Rough figures, taken from calculations and perturbed at random

Ca interstitial migration in 3C-SiC [F-43m, No. 216] (+2 charge state) was studied in approximate HSE06 hybrid DFT, where its migration barrier in all three dimensions equals 1.34 eV.
Ni interstitial migration in ordered zinc-blende GaInAs2 [P-4m2, No. 115] (neutral) was studied in approximate HSE06 hybrid DFT, where its migration barrier in all three dimensions equals 1.26 eV.
Within approximate HSE06 hybrid DFT, the Pt-Sn pair (Pt_Si–Sn_Si) in diamond cubic Si [Fd-3m, No. 227] is found to have a binding energy of the complex ((Pt_Si–Sn_Si) (q = -1) formed from Pt_Si (q = -1) + Sn_Si (q = 0), energy released on pairing) of 0.53 eV.
Within approximate HSE06 hybrid DFT, the S-N pair (S_N–N_i) in 2H-AlN (remark: the host may rearrange around S_N–N_i(-2)) is found to have a binding energy of the complex ((S_N–N_i) (q = -2) formed from S_N (q = +1) + N_i (q = -3), energy released on pairing) of 1.91 eV.
The C-N pair (C_O–N_O) in ferroelectric orthorhombic HfO2 was studied in approximate HSE06 hybrid DFT, where its binding energy of the complex ((C_O–N_O) (q = -1) formed from C_O (q = 0) + N_O (q = -1), energy released on pairing) equals 1.23 eV.
La on Hf's site next to Y on Hf's site in HfZrO4 [Pc] (an ordered alloy) was studied in approximate HSE06 hybrid DFT, where its binding energy of the complex ((La_Hf–Y_Hf) (q = 0) formed from La_Hf (q = 0) + Y_Hf (q = 0), energy released on pairing) equals 0.71 eV.
The Mg-S pair (Mg_Ga–S_N) in alpha-GaN was studied in approximate HSE06 hybrid DFT, where its binding energy of the complex (E_F at the VBM, energy released on pairing) equals 0.67 eV.
Within approximate HSE06 hybrid DFT, the Cl-La pair (Cl_O–La_Zr) in baddeleyite (ZrO2) is found to have a (0/-) thermodynamic transition level above the valence band edge of 5.13 eV.
Within approximate HSE06 hybrid DFT, the F-vacancy pair (F_O–V_Al) in α-Al2O3 [R-3c, No. 167] is found to have a (0/-) thermodynamic transition level above the valence band edge of 1.09 eV.
Within approximate HSE06 hybrid DFT, the Al-Ge pair (Al_Ga–Ge_Ga) in monoclinic Ga2O3 is found to have a binding energy of the complex ((Al_Ga–Ge_Ga) (q = +1) formed from Al_Ga (q = 0) + Ge_Ga (q = +1), energy released on pairing) of -0.01 eV.
Mg on Si's site next to Zr on Si's site in α-quartz SiO2 [P3221] was studied in approximate HSE06 hybrid DFT, where its binding energy of the complex ((Mg_Si–Zr_Si) (q = -2) formed from Mg_Si (q = -2) + Zr_Si (q = 0), energy released on pairing) equals -0.2 eV.
Co interstitial migration in wurtzite ZnO [P63mc, No. 186] (+2 charge state, unpaired electrons: 3) was studied in approximate r2SCAN meta-GGA, where its migration energy for two-dimensional diffusion in the (0 0 1) plane equals 0.73 eV.
The Si-H pair (Si_Hf–H_i) in zircon-type HfSiO4 was studied in approximate HSE06 hybrid DFT (remark: some electrons of Si_Hf–H_i(-3) may be the host's own), where its binding energy of the complex ((Si_Hf–H_i) (q = -3) formed from Si_Hf (q = -2) + H_i (q = -1), energy released on pairing) equals 0.27 eV.
Within approximate HSE06 hybrid DFT, Al on Si's site next to P on Si's site in ZrSiO4 [I41/amd] is found to have a (+/0) thermodynamic transition level above the valence band edge of 0.21 eV.
Within approximate HSE06 hybrid DFT, the Mo-vacancy pair (Mo_W–V_W) in 2H-WSe2 [P63/mmc, No. 194] is found to have a binding energy of the complex (E_F at midgap, energy released on pairing) of 0.36 eV.
The Sr-vacancy pair (Sr_La–V_O) in rhombohedral perovskite AlLaO3 was studied in approximate HSE06 hybrid DFT, where its binding energy of the complex (E_F at midgap, energy released on pairing) equals 0.58 eV.
Zr on La's site next to a vacancy of La in hexagonal La2O3 [P-3m1] was studied in approximate HSE06 hybrid DFT (remark: the host may rearrange around Zr_La–v_La(0); a level of Zr_La(0) may be missing; the host may rearrange around v_La(0)), where its binding energy of the complex (neutral defects, energy released on pairing) equals 4.93 eV.
Within approximate HSE06 hybrid DFT, the vacancy-H pair (V_S–H_i) in zinc-blende ZnS [F-43m, No. 216] is found to have a (+/-) thermodynamic transition level above the valence band edge of 2.91 eV.
La migration by the interstitial mechanism in AlAs [F-43m] (zinc-blende, charge +3) was studied in approximate HSE06 hybrid DFT (remark: In r2SCAN a form with the displaced host atom further from the guest, or the host further rearranged, lies up to 0.2 eV below the lowest compact form), where its migration barrier in all three dimensions equals 0.39 eV.
Within approximate HSE06 hybrid DFT, S migration by the interstitial mechanism in TiO2 [I41/amd] (anatase, charge +2) is found to have a migration barrier in all three dimensions of 1.49 eV.
Within approximate HSE06 hybrid DFT, B on Si's site next to C on N's site in beta-Si3N4 [P63/m] is found to have a binding energy of the complex (E_F at midgap, energy released on pairing) of -1.04 eV.
The Si-Y pair (Si_Ge–Y_Ge) in quartz-type GeO2 was studied in approximate HSE06 hybrid DFT (remark: Si_Ge–Y_Ge can rearrange into a lower defect; Y_Ge can rearrange into a lower defect), where its binding energy of the complex ((Si_Ge–Y_Ge) (q = -1) formed from Si_Ge (q = 0) + Y_Ge (q = -1), energy released on pairing) equals 0.69 eV.
Ar migration by the interstitial mechanism in ZnSe [F-43m] (zinc-blende, charge 0) was studied in approximate r2SCAN meta-GGA, where its migration barrier in all three dimensions equals 0.82 eV.